Estimates from a network trained on simulations for known or invented materials (not calculations)

| crystal | symmetry | functional | predicted band gap [eV] |
|---|---|---|---|
| Al$_4$AsP$_2$N | I$\bar{4}$c2 | ML-HSE06 | 1.36 |